Estimates, from a fitted model

Table. ML-estimated lattice thermal conductivity [W m⁻¹ K⁻¹].
cubic In$_{0.9}$Fe$_{0.1}$Sb (F-43m, #216) 2.5
Nb$_{0.816}$Br$_{0.034}$CoSb 3.8
BiAu 1.5
cubic Zr$_{0.162}$Y$_{0.648}$PdSb (F-43m, #216) 1.8
Zr$_{6}$Te$_{43}$W$_{4}$ 1.2
Gd$_{6}$Zr$_{3}$Br$_{5}$ 3.2
WSiFe2 10